Q: What does ML-r2SCAN meta-GGA give for Bi solute in Cu at 750 K?
A: The free energy of segregation to grain boundaries is -1.0 eV.

Q: What does ML-r2SCAN meta-GGA give for S solute in W at 600 K?
A: The free energy of segregation to grain boundaries is -2.9 eV.

Q: What does ML-r2SCAN meta-GGA give for Y in Ag at 550 K?
A: The free energy of segregation to grain boundaries is -0.4 eV.

Q: What does ML-r2SCAN meta-GGA give for Cr solute in Pt at 500 K?
A: The free energy of segregation to grain boundaries is 0.1 eV.

Q: What does ML-r2SCAN meta-GGA give for Cd in Cu at 500 K?
A: The free energy of segregation to grain boundaries is -0.5 eV.

Q: What does ML-r2SCAN meta-GGA give for Tc solute in Cu at 850 K?
A: The free energy of segregation to grain boundaries is -0.3 eV.

Task: estimate the ML-r2SCAN meta-GGA result for Zr solute in Mo at 600 K.
Answer: free energy of segregation to grain boundaries -0.6 eV

Task: estimate the ML-r2SCAN meta-GGA result for Ba solute in Rh at 850 K.
Answer: free energy of segregation to grain boundaries -2.1 eV

Task: estimate the ML-r2SCAN meta-GGA result for K solute in Pd at 600 K.
Answer: free energy of segregation to grain boundaries -1.0 eV

Q: What does ML-r2SCAN meta-GGA give for Sr in Mo at 700 K?
A: The free energy of segregation to grain boundaries is -2.2 eV.

Q: What does ML-r2SCAN meta-GGA give for Sr solute in Ti at 400 K?
A: The free energy of segregation to grain boundaries is -0.5 eV.

Q: What does ML-r2SCAN meta-GGA give for F solute in Ta at 600 K?
A: The free energy of segregation to grain boundaries is -1.4 eV.

Task: estimate the ML-r2SCAN meta-GGA result for Re solute in Ni at 550 K.
Answer: free energy of segregation to grain boundaries -0.2 eV

Task: estimate the ML-r2SCAN meta-GGA result for P in Ni at 550 K.
Answer: free energy of segregation to grain boundaries -1.1 eV

Task: estimate the ML-r2SCAN meta-GGA result for Cl solute in W at 550 K.
Answer: free energy of segregation to grain boundaries -2.8 eV

Task: estimate the ML-r2SCAN meta-GGA result for La solute in Ag at 600 K.
Answer: free energy of segregation to grain boundaries -0.9 eV

Q: What does ML-r2SCAN meta-GGA give for V solute in Ir at 550 K?
A: The free energy of segregation to grain boundaries is -0.1 eV.

Task: estimate the ML-r2SCAN meta-GGA result for Au solute in Ni at 750 K.
Answer: free energy of segregation to grain boundaries -0.6 eV

Q: What does ML-r2SCAN meta-GGA give for Te solute in Al at 550 K?
A: The free energy of segregation to grain boundaries is -1.1 eV.

Q: What does ML-r2SCAN meta-GGA give for Y in Pt at 550 K?
A: The free energy of segregation to grain boundaries is -0.7 eV.

Task: estimate the ML-r2SCAN meta-GGA result for B in W at 400 K.
Answer: free energy of segregation to grain boundaries -3.4 eV

Task: estimate the ML-r2SCAN meta-GGA result for Li solute in Mo at 850 K.
Answer: free energy of segregation to grain boundaries -0.6 eV

Q: What does ML-r2SCAN meta-GGA give for Ru in Al at 900 K?
A: The free energy of segregation to grain boundaries is -0.5 eV.

Q: What does ML-r2SCAN meta-GGA give for In solute in Ni at 400 K?
A: The free energy of segregation to grain boundaries is -0.7 eV.

Task: estimate the ML-r2SCAN meta-GGA result for I solute in Au at 800 K.
Answer: free energy of segregation to grain boundaries -0.7 eV

Q: What does ML-r2SCAN meta-GGA give for In solute in Al at 900 K?
A: The free energy of segregation to grain boundaries is -0.5 eV.

Q: What does ML-r2SCAN meta-GGA give for Ga solute in Ag at 650 K?
A: The free energy of segregation to grain boundaries is -0.2 eV.

Task: estimate the ML-r2SCAN meta-GGA result for Mg solute in Ni at 450 K.
Answer: free energy of segregation to grain boundaries -0.6 eV

Q: What does ML-r2SCAN meta-GGA give for Hg solute in Au at 700 K?
A: The free energy of segregation to grain boundaries is -0.3 eV.

Q: What does ML-r2SCAN meta-GGA give for I solute in Ni at 900 K?
A: The free energy of segregation to grain boundaries is -1.3 eV.

Task: estimate the ML-r2SCAN meta-GGA result for Br solute in Ni at 450 K.
Answer: free energy of segregation to grain boundaries -1.3 eV

Task: estimate the ML-r2SCAN meta-GGA result for B dissolved in Co (hcp) at 800 K.
Answer: free energy of segregation to grain boundaries -1.3 eV